Estimated by a model fitted to DFT

Crystal; Space group; System; Theory; Binding energy (positive if they attract) (between neutral defects) [eV]
monoclinic HfO₂; P2₁/c; Ni–S complex (Niᵢ–S(O)); ML-estimated hybrid DFT (HSE06); 0.65